Learned estimates of DFT results (not simulated directly):

We ran ML-r2SCAN+rVV10 on Pt(111) on N-ended Ta2N(11−21) (ε-Fe2N structure) (remark: this method failed a lab check) and found that its ideal work of separation is 3.21 J/m^2. We ran ML-r2SCAN+U on monoclinic KCrP2O7 [P2_1/c, #14] and found that its hole effective mass is 9.9 mₑ. We ran ML-r2SCAN+rVV10 on the (10-13) surface of hexagonal Ag2ZnSiTe4 [P6_3/mmc, #194] (from the bulk band edges) and found that its IP is 5.08 eV. When orthorhombic NaCaPaS4 [Imma, #74] is calculated with ML-r2SCAN and r2SCAN+rVV10, the total (electronic + ionic) dielectric constant is 10.8.